Machine-learning estimates, not calculations

Formula, Symmetry, Case, Theory, Result
Y2O3, -, "mobile interstitial Al carrying total charge -1, bixbyite", ML-r2SCAN, energy barrier for diffusion (excluding formation) 1.3 eV
Ge, Fd-3m, "Si_Ge + V_Ge complex in charge state -1, diamond-cubic", ML-r2SCAN, migration barrier 1.06 eV